Machine-learning estimates, not calculations

estimated r2SCAN+rVV10 run on Fd-3m LaNi2(111) on Pnma Cr3C(010) finished: work of separation = 3.57 J/m²
estimated r2SCAN+rVV10 run on SrO (110) (rock salt structure)–Ca (001) interface (remark: this method failed a lab check: a work of adhesion's change between two substrates) finished: work of separation = 1.29 J/m²